Surrogate-model predictions

We ran estimated r2SCAN+rVV10 on YAg(100) [Pm-3m] on an AgInO2(01-12) [R-3m] substrate (remark: this method failed a lab check: work of separation) and found that its work of separation (WoS) is 4.17 J m-2.
We ran estimated r2SCAN+rVV10 on P6/mmm LaCu2(10-11) on Pnma IrGe(101) and found that its work of separation (WoS) is 2.77 J m-2.
We ran estimated r2SCAN+rVV10 on LaMg3(100) [Fm-3m] on a MoO3(100) [Pnma] substrate (remark: this method failed a lab check: work of separation) and found that its work of separation (WoS) is 4.76 J m-2.
We ran estimated r2SCAN+rVV10 on Pd13Te3(100) [Fd-3m] on a KO(010) [Cmce] substrate (remark: this method failed a lab check: work of separation) and found that its work of separation (WoS) is 0.92 J m-2.
When I4/mmm HfH2(112) on Fd-3m ZnGa2O4(110) is calculated with estimated r2SCAN+rVV10 (remark: this method failed a lab check: work of separation), the work of separation (WoS) is 2.26 J m-2.
When RuO2(110) (rutile type) covered by Ta(110) is calculated with estimated r2SCAN+rVV10 (remark: this method has passed no lab check, and failed one on pairs that react), the interfacial cleavage energy is 4.76 J m-2.
When Cu(110) [Fm-3m] on a Ru(0001) [P6_3/mmc] substrate is calculated with estimated r2SCAN+rVV10, the work of separation (WoS) is 3.62 J m-2.
We ran estimated r2SCAN+rVV10 on Cr3Si(100) [Pm-3n] on a CuPN2(101) [I-42d] substrate (remark: this method failed a lab check: work of separation) and found that its work of separation (WoS) is 3.47 J m-2.
When Bi2S3(100) [Pnma] on an AgInS2(110) [I-42d] substrate is calculated with estimated r2SCAN+rVV10, the work of separation (WoS) is 0.41 J m-2.
When Pm-3m NbO(110) on Fm-3m Ag(100) is calculated with estimated r2SCAN+rVV10, the work of separation (WoS) is 1.38 J m-2.
We ran estimated r2SCAN+rVV10 on P6/mmm YCo5(0001) on Fm-3m Ni(100) and found that its work of separation (WoS) is 4.22 J m-2.
We ran estimated r2SCAN+rVV10 on R-3m B6O(0001) on C2/c SrAl4O7(100) and found that its work of separation (WoS) is 1.58 J m-2.